Crystal  Space group  Theory  Intraband plasma frequency [eV]
CuNi2B2  P4/mbm  ML-r2SCAN  4.79